Task: estimate the ML-r²SCAN result for rhombohedral Hf4Mn3Zn6 (R-3m).
Answer: product of bulk resistivity and mean free path (ρ_0λ) along the optimal axis 18.7 ×10⁻¹⁶ Ω m²

Q: What does ML-r²SCAN give for Sr3Ga2BiO9 (Pmm2)?
A: The product of bulk resistivity and mean free path (ρ_0λ) along the optimal axis is 42.2 ×10⁻¹⁶ Ω m².

Q: What does ML-r²SCAN give for monoclinic Ho3Au4Fe7 (C2/m)?
A: The product of bulk resistivity and mean free path (ρ_0λ) along the optimal axis is 17.6 ×10⁻¹⁶ Ω m².

Q: What does ML-r²SCAN+rVV10 give for monoclinic Lu6BiTe5 (C2/m)?
A: The product of bulk resistivity and mean free path (ρ_0λ) along the optimal axis is 16.0 ×10⁻¹⁶ Ω m².

Q: What does ML-r²SCAN give for Ca5ScIn6 (Immm)?
A: The product of bulk resistivity and mean free path (ρ_0λ) along the optimal axis is 16.3 ×10⁻¹⁶ Ω m².

Q: What does ML-r²SCAN give for monoclinic MnFe4Co4SnGe5 (Pm)?
A: The product of bulk resistivity and mean free path (ρ_0λ) along the optimal axis is 14.6 ×10⁻¹⁶ Ω m².

Q: What does ML-r²SCAN give for orthorhombic CaMnAl (Pnma)?
A: The product of bulk resistivity and mean free path (ρ_0λ) along the optimal axis is 24.8 ×10⁻¹⁶ Ω m².

Q: What does ML-r²SCAN give for tetragonal VIr4Al3 (P4/mmm)?
A: The product of bulk resistivity and mean free path (ρ_0λ) along the optimal axis is 17.6 ×10⁻¹⁶ Ω m².

Task: estimate the ML-r²SCAN result for tetragonal Nb4Mg5Zn (P4/mmm).
Answer: product of bulk resistivity and mean free path (ρ_0λ) along the optimal axis 11.7 ×10⁻¹⁶ Ω m²

Task: estimate the ML-r²SCAN+rVV10 result for hexagonal Ca5Tb3Se11 (P-6).
Answer: product of bulk resistivity and mean free path (ρ_0λ) along the optimal axis 19.9 ×10⁻¹⁶ Ω m²

Task: estimate the ML-r²SCAN result for orthorhombic Mo3Ru5 (Immm).
Answer: product of bulk resistivity and mean free path (ρ_0λ) along the optimal axis 6.74 ×10⁻¹⁶ Ω m²

Task: estimate the ML-r²SCAN result for trigonal TiMo3Ni8 (P3m1).
Answer: product of bulk resistivity and mean free path (ρ_0λ) along the optimal axis 14.4 ×10⁻¹⁶ Ω m²

Q: What does ML-r²SCAN give for tetragonal BaMoAuGa2 (P4/mmm)?
A: The product of bulk resistivity and mean free path (ρ_0λ) along the optimal axis is 17.8 ×10⁻¹⁶ Ω m².

Q: What does ML-r²SCAN give for Ti13Mn3 (Amm2)?
A: The product of bulk resistivity and mean free path (ρ_0λ) along the optimal axis is 15.0 ×10⁻¹⁶ Ω m².

Q: What does ML-r²SCAN give for tetragonal Ni12GaZn3 (P4/mmm)?
A: The product of bulk resistivity and mean free path (ρ_0λ) along the optimal axis is 9.8 ×10⁻¹⁶ Ω m².

Q: What does ML-r²SCAN give for TiHo5Al4 (P4/mmm)?
A: The product of bulk resistivity and mean free path (ρ_0λ) along the optimal axis is 22.6 ×10⁻¹⁶ Ω m².

Task: estimate the ML-r²SCAN result for Ca8La8Co4Ir3Pt3 (Fmmm).
Answer: product of bulk resistivity and mean free path (ρ_0λ) along the optimal axis 35.9 ×10⁻¹⁶ Ω m²

Task: estimate the ML-r²SCAN result for orthorhombic Ti5Rh2In4 (Pbam).
Answer: product of bulk resistivity and mean free path (ρ_0λ) along the optimal axis 17.4 ×10⁻¹⁶ Ω m²

Q: What does ML-r²SCAN give for Zr5N4 (R-3m)?
A: The product of bulk resistivity and mean free path (ρ_0λ) along the optimal axis is 14.6 ×10⁻¹⁶ Ω m².

Q: What does ML-r²SCAN give for ZrSc14Ti2Mo7C24 (C2/m)?
A: The product of bulk resistivity and mean free path (ρ_0λ) along the optimal axis is 22.6 ×10⁻¹⁶ Ω m².

Q: What does ML-r²SCAN+rVV10 give for tetragonal Ac4SnGeTe2 (I4/mmm)?
A: The product of bulk resistivity and mean free path (ρ_0λ) along the optimal axis is 120 ×10⁻¹⁶ Ω m².

Q: What does ML-r²SCAN give for rhombohedral Rh3AuSi8 (R-3)?
A: The product of bulk resistivity and mean free path (ρ_0λ) along the optimal axis is 19.1 ×10⁻¹⁶ Ω m².

Task: estimate the ML-r²SCAN result for hexagonal Mg2Sc8Bi2Pd3C6 (P-6m2).
Answer: product of bulk resistivity and mean free path (ρ_0λ) along the optimal axis 16.3 ×10⁻¹⁶ Ω m²

Q: What does ML-r²SCAN give for hexagonal BaNi2Ga3 (P6/mmm)?
A: The product of bulk resistivity and mean free path (ρ_0λ) along the optimal axis is 10.8 ×10⁻¹⁶ Ω m².

Task: estimate the ML-r²SCAN result for hexagonal EuSc2GaGe2 (P63/mmc).
Answer: product of bulk resistivity and mean free path (ρ_0λ) along the optimal axis 23.1 ×10⁻¹⁶ Ω m²

Task: estimate the ML-r²SCAN result for tetragonal MgPd4Zn2Ga (I4/mcm).
Answer: product of bulk resistivity and mean free path (ρ_0λ) along the optimal axis 8.0 ×10⁻¹⁶ Ω m²

Q: What does ML-r²SCAN give for orthorhombic CaCuBi (Pnma)?
A: The product of bulk resistivity and mean free path (ρ_0λ) along the optimal axis is 281 ×10⁻¹⁶ Ω m².

Q: What does ML-r²SCAN give for Ca3Cu2Ag3 (P-62m)?
A: The product of bulk resistivity and mean free path (ρ_0λ) along the optimal axis is 14.1 ×10⁻¹⁶ Ω m².

Task: estimate the ML-r²SCAN result for tetragonal SrCu4Ge2 (I4/mcm).
Answer: product of bulk resistivity and mean free path (ρ_0λ) along the optimal axis 12.5 ×10⁻¹⁶ Ω m²

Q: What does ML-r²SCAN give for Zr18NbNi19Ag3Ir (P3m1)?
A: The product of bulk resistivity and mean free path (ρ_0λ) along the optimal axis is 18.9 ×10⁻¹⁶ Ω m².

Q: What does ML-r²SCAN give for monoclinic Nb2Zn3W6 (C2/m)?
A: The product of bulk resistivity and mean free path (ρ_0λ) along the optimal axis is 13.8 ×10⁻¹⁶ Ω m².

Q: What does ML-r²SCAN give for tetragonal Pd2Si9Ti (P4/mmm)?
A: The product of bulk resistivity and mean free path (ρ_0λ) along the optimal axis is 15.8 ×10⁻¹⁶ Ω m².